Calculated results with some random noise added

With approximate HSE06, we obtain for the Si_In-W_In pair in bixbyite In2O3 a binding energy for E_F pinned at the conduction band's bottom of -0.19 eV.
Calculations on the Al_Ti-La_Sr complex in antiferrodistortive SrTiO3 with approximate HSE06 (remark: sensitive to the host's soft mode; the perfect host can distort, which the reference lacks) yield a complex binding energy for total charge +2 of -0.25 eV.
With approximate HSE06, we obtain for Y in place of one Al atom beside substitutional Hf on the Al sublattice in wurtzite AlN [P63mc] a E_B (neutral) of 0.44 eV.
With approximate HSE06, we obtain for Cl on the C sublattice paired with Si substituting for C at nearest-neighbour distance in 4H-SiC a binding energy (positive if they attract) (Cl_C(+1) + Si_C(0) → Cl_C–Si_C(+1)) of -0.03 eV.
Calculations on a vacancy of Al next to interstitial H in sapphire (Al2O3) with approximate HSE06 (remark: the host may rearrange around v_Al–H_i(+2); the host may rearrange around v_Al(+1); v_Al can rearrange into a lower defect) yield a binding energy of the pair in charge state +2 of 1.7 eV.
With approximate HSE06, we obtain for the S_O-V_O complex in beta-Ga2O3 [C2/m] a binding energy (positive if they attract) (Fermi level at the conduction band's bottom) of -0.03 eV.
With approximate HSE06, we obtain for Si in place of one Hf atom next to substitutional Si on the Hf sublattice in monoclinic HfO2 (remark: some electrons of Si_Hf–Si_Hf(-4) may be the host's own; Si_Hf–Si_Hf(-4) may not be converged; some electrons of Si_Hf(-2) may be the host's own) a complex binding energy with E_F at the conduction band's bottom of -0.12 eV.
Calculations on O on Se's site next to P on Se's site in 2H-WSe2 [P63/mmc] with approximate HSE06 yield a binding energy (attraction positive) for O_Se(0) + P_Se(0) → O_Se–P_Se(0) of 0.11 eV.
With approximate HSE06, we obtain for the P_Te substitutional defect with an empty Te lattice site as its nearest neighbour in cubic CdTe (remark: the host may rearrange around P_Te–v_Te(-1)) a fixed-charge binding energy for P_Te(-1) + v_Te(0) → P_Te–v_Te(-1) of 0.38 eV.
Calculations on Ga on Hf's site next to Y on Hf's site in HfZrO4 [Pc] (an ordered alloy) with approximate HSE06 (remark: some electrons of Ga_Hf–Y_Hf(-4) may be the host's own; the host may rearrange around Ga_Hf–Y_Hf(-4); some electrons of Ga_Hf(-3) may be the host's own; the host may rearrange around Ga_Hf(-3)) yield an energy released by the reaction Ga_Hf(-3) + Y_Hf(-1) → Ga_Hf–Y_Hf(-4) of -0.16 eV.
Calculations on substitutional N on the O site directly beside Mg occupying one Zn site in InGaZnO4 [P2/m] (an ordered alloy) with approximate HSE06 yield a Fermi-level-dependent binding energy at the conduction band's bottom of -0.63 eV.
With approximate HSE06, we obtain for the B_Si-H_i pair in beta-Si3N4 a binding energy (positive if they attract) (between neutral defects) of 4.52 eV.
Calculations on a complex of aluminum on the yttrium site and substitutional silicon on the yttrium sublattice in cubic Y2O3 with approximate HSE06 yield a binding energy, neutral complex from neutral partners of 0.7 eV.
Calculations on a complex of a Mn_Ga substitution and interstitial Ga in wurtzite GaN with approximate HSE06 (remark: Mn_Ga–Ga_i(+1) has rearranged away from the named sites) yield a binding energy for Mn_Ga(-1) + Ga_i(+2) → Mn_Ga–Ga_i(+1) of 2.27 eV.
With approximate HSE06, we obtain for Na on Sn's site next to Y on Sn's site in romarchite (SnO) a binding energy (positive if they attract) (between neutral defects) of 1.01 eV.
Calculations on Mg on the Zr sublattice directly beside one Ti atom in place of a host Zr atom in monoclinic ZrO2 [P21/c] with approximate HSE06 yield a binding energy (positive if they attract) (Mg_Zr(-2) + Ti_Zr(0) → Mg_Zr–Ti_Zr(-2)) of 0.36 eV.